Estimates, from a fitted model

For each compound: ML-estimated volume per atom [Å³]; ML-estimated thermal conductivity [W/(cm K)]; ML-estimated melting temperature T_m [kelvins]
Re2Pt5 is 14.81 0.430 2200
LiAgH2 is 10.07 0.316 710
PH6ZrN3F6 is 10.35 0.0146 520
monoclinic Cu2AsBrO4 [P2_1/m] is 14.62 0.0309 1000
Sr3CaGe2O6 is 16.30 0.0159 1500
CeFeB4MoCu is 11.22 0.074 1900
Y3Ge4Ga4 is 19.66 0.181 1300
Ag6TeC2O2 is 16.83 0.0067 970
Rb4S12Sn3Pt3 is 27.2 0.0118 1000
Y3Al10Co29Si4 is 12.59 0.086 1600
AuAsH4NO4F is 11.06 0.0101 480
RbVS2O9 is 14.13 0.0203 820
Pr0.9Nd0.1BrO is 20.7 0.0174 1600
monoclinic K3Lu3H4O8 [Cc] is 12.72 0.0185 1200
orthorhombic CsYMgSe3 [Cmcm] is 30.6 0.0108 1500
AlB0.4Bi0.6O3 is 11.33 0.0234 1400
orthorhombic Cs2Ca3(P2O7)2 [P2_12_12_1] is 15.76 0.0136 1400
FeSe4C12P2H28 is 10.70 0.0195 370
HgGd5Y2TaO3 is 21.3 0.0144 1800
CoH17S2N5BrO4 is 9.70 0.0130 480
monoclinic Na6BeSn2 [C2/m] is 27.5 0.0136 850
Eu4P3O4 is 18.60 0.0237 1800
Ga2H5ClO is 14.15 0.0224 350
TaO4Br is 15.39 0.0238 1000